ML WSSe (S side down) on a NbSe2 electrode by ML-r2SCAN+rVV10 -> unrelaxed work of adhesion 0.30 J m⁻²
film of TiN(100) [Fm-3m] on Al5C3N(0001) [P63/mmc] by ML-r2SCAN+rVV10 with HSE06 band edges (remark: this method failed a lab check) -> n-type Schottky barrier height 0.42 eV
amorphous Si0.9Ba0.1O1.9 on Ga2AsP by ML-r2SCAN with hybrid band edges (remark: a learned potential made the glass; this method failed a lab check) -> conduction band discontinuity (insulator relative to the semiconductor) 2.95 eV
ZnBiAsO5 [P3121] by ML-DFT-r2SCAN (remark: without LO-TO splitting) -> highest-frequency Γ mode without LO–TO splitting 840 cm⁻¹
double-layer Li2WSe4 by ML-r2SCAN+rVV10 (remark: this method failed a lab check) -> work of separation 0.205 J m⁻²
As3 Ca3 Y1(210) surface [P213, #198], from the bulk band edges by ML-DFT-r2SCAN -> ionisation energy 3.67 eV
CaCd2As2(10-11) [P-3m1] grown on K3OI(100) [Pm-3m] by ML-r2SCAN+rVV10 (remark: this method failed a lab check) -> work of separation 1.00 J m⁻²
CsZr10O4N8 [P21/m] by ML-DFT-r2SCAN -> estimated band-gap energy 0.00 eV